Learned estimates of DFT results (not simulated directly):

amorphous SiO2/HfO2 with an oxide layer of 50% V and 50% W; ML-r2SCAN (remark: a learned potential made the glass; this method failed a lab check; the HfO2 is largely crystalline); ΔV<sub>T</sub>: -0.216 V